Formula, Space group, Case, Method, Result
SmAg2CrS8, "Pmm2, #25", -, ML-r²SCAN+rVV10, cohesion energy calculated with SO coupling 3.9 eV/atom
TiCa3Mn2, "Pmmm, #47", -, ML-r²SCAN, elastic stiffness C33 52 GPa
MnNi3Sn4F16, "P-1, #2", "(101) face, from the bulk band edges", ML-HSE06, electron affinity χ 2.9 eV
CaBi(AsO4)Cl2, "P-1, #2", -, ML-r²SCAN+rVV10, elastic stiffness C33 74 GPa
La2MgZn3Ga4, "P-4m2, #115", -, ML-r²SCAN, elastic stiffness C13 54 GPa
BaScAgTe2S, "Cmcm, #63", (001) face, ML-r²SCAN+rVV10, mean in-plane tensile surface stress 0.2 N/m
Li4Sb3NbO12, "R3, #146", -, ML-r²SCAN, highest electromechanical coupling k² in the thickness-shear mode 6 %
Li3GaTe3, "P6_3/mmc, #194", T/K = 300, ML-r²SCAN, anharmonic phonon line width in % of frequency (heat-capacity-weighted average) 5.1